Machine-learning estimates, not calculations

Q: What does ML-predicted HSE06 give for O replacing a N atom beside B substituting for Al in wurtzite AlN in P63mc?
A: The E_B (neutral) is 0.9 eV.

Task: estimate the surrogate HSE06 result for Re on La's site next to interstitial O in hexagonal La2O3.
Answer: binding energy of the pair in charge state -4 0.11 eV

Q: What does ML-predicted HSE06 give for the W-on-Hf substitution and substitutional Ti on the Hf site side by side in HfZrO4 in Pc (an ordered alloy)?
A: The binding energy (positive if they attract) (Ti_Hf(-1) + W_Hf(0) → Ti_Hf–W_Hf(-1)) is 0.06 eV.

Q: What does ML-estimated HSE06 give for the Al-on-Y substitution and a single Li atom replacing Y side by side in cubic Y2O3 in Ia-3?
A: The reaction energy gain for Al_Y(+1) + Li_Y(0) → Al_Y–Li_Y(+1) is 1.33 eV.

Q: What does surrogate HSE06 give for As on Se's site next to Zn on Se's site in zinc-blende ZnSe?
A: The binding energy (positive if they attract) (Fermi level at mid-gap) is 1.11 eV.

Task: estimate the ML-estimated HSE06 result for Mg substituting for Cd next to a single B atom replacing Cd in zinc-blende CdTe.
Answer: binding energy associated with B_Cd(+1) + Mg_Cd(0) → B_Cd–Mg_Cd(+1) 0.08 eV

Q: What does ML-HSE06 give for substitutional Sc on the Al site in the first coordination shell of the B_Al substitutional defect in α-Al2O3?
A: The binding energy (positive if they attract) (Fermi level at the valence band's top) is 0.31 eV.

Q: What does ML-estimated HSE06 give for a complex of O substituting for Si and Sc on the Si site in zircon, ZrSiO4?
A: The fixed-charge binding energy (q = -4) is -0.33 eV.

Q: What does ML-HSE06 give for lithium in place of one germanium atom paired with antimony at a germanium site in rutile GeO2?
A: The association energy for Li_Ge(-3) + Sb_Ge(+1) → Li_Ge–Sb_Ge(-2) is 1.35 eV.

Q: What does ML-estimated HSE06 give for a complex of a Mn_Zn substitution and Si on the Ga site in InGaZnO4 in P2/m (an ordered alloy)?
A: The binding energy (positive if they attract) (Mn_Zn(0) + Si_Ga(+1) → Mn_Zn–Si_Ga(+1)) is 0.05 eV.

Q: What does ML-HSE06 give for the Fe_Zn-S_O pair in wurtzite ZnO?
A: The binding energy (positive if they attract) (Fe_Zn(+1) + S_O(0) → Fe_Zn–S_O(+1)) is 0.14 eV.

Task: estimate the estimated HSE06 result for a single P atom replacing Ga as a nearest neighbour of the Cl-on-N substitution in wurtzite GaN in P63mc.
Answer: binding energy evaluated at mid-gap -1.6 eV

Q: What does estimated HSE06 give for the nearest-neighbour pair of a single N vacancy and Ca substituting for B in BN in F-43m?
A: The neutral-state association energy is 7.24 eV.

Q: What does estimated HSE06 hybrid DFT give for zirconium incorporated on the silicon sublattice paired with a vanadium interstitial defect in alpha-quartz silica in P3221, #154?
A: The binding energy (> 0 is attractive) for Zr_{Si}^{0} + vanadium_{i}^{1+} -> (Zr_{Si}–vanadium_{i})^{1+} is 0.4 eV.

Q: What does ML-HSE06 give for an O vacancy beside Mo at a Ga site in monoclinic Ga2O3?
A: The energy lowering upon pairing, Mo_Ga(+3) + v_O(+2) → Mo_Ga–v_O(+5) is -1.85 eV.

Task: estimate the ML-estimated HSE06 result for Ta on the Ti site beside C at a Ti site in tetragonal SrTiO3 in I4/mcm.
Answer: binding energy associated with C_Ti(0) + Ta_Ti(+1) → C_Ti–Ta_Ti(+1) 0.02 eV